{"compound": "F in Ta at 500 K", "method": "ML-r²SCAN", "free energy of segregation to grain boundaries [eV]": -1.46}
{"compound": "solid solution of fluorine in palladium at a temperature of 500 K", "method": "ML-r²SCAN", "free energy of segregation to grain boundaries [eV]": -0.73}
{"compound": "solid solution of selenium in iridium at a temperature of 600 K", "method": "ML-r²SCAN", "free energy of segregation to grain boundaries [eV]": -1.40}
{"compound": "Li in Cu at 650 K", "method": "ML-r²SCAN", "free energy of segregation to grain boundaries [eV]": -0.24}
{"compound": "Cd in hcp Co at 450 K", "method": "ML-r²SCAN", "free energy of segregation to grain boundaries [eV]": -0.60}
{"compound": "N in Cu at 550 K", "method": "ML-r²SCAN", "free energy of segregation to grain boundaries [eV]": -0.62}
{"compound": "solid solution of chlorine in aluminum at a temperature of 600 K", "method": "ML-r²SCAN", "free energy of segregation to grain boundaries [eV]": -1.41}
{"compound": "solid solution of magnesium in titanium at a temperature of 450 K", "method": "ML-r²SCAN", "free energy of segregation to grain boundaries [eV]": -0.17}
{"compound": "solid solution of rhenium in copper at a temperature of 550 K", "method": "ML-r²SCAN", "free energy of segregation to grain boundaries [eV]": -0.26}
{"compound": "F in Cu at 400 K", "method": "ML-r²SCAN", "free energy of segregation to grain boundaries [eV]": -1.01}
{"compound": "Ta in Al at 800 K", "method": "ML-r²SCAN", "free energy of segregation to grain boundaries [eV]": -0.31}
{"compound": "solid solution of sulfur in copper at a temperature of 700 K", "method": "ML-r²SCAN", "free energy of segregation to grain boundaries [eV]": -0.96}
{"compound": "solid solution of boron in aluminum at a temperature of 800 K", "method": "ML-r²SCAN", "free energy of segregation to grain boundaries [eV]": -0.77}
{"compound": "solid solution of boron in aluminum at a temperature of 650 K", "method": "ML-r²SCAN", "free energy of segregation to grain boundaries [eV]": -0.80}
{"compound": "Sb in Au at 500 K", "method": "ML-r²SCAN", "free energy of segregation to grain boundaries [eV]": -0.37}
{"compound": "solid solution of fluorine in titanium at a temperature of 550 K", "method": "ML-r²SCAN", "free energy of segregation to grain boundaries [eV]": -0.18}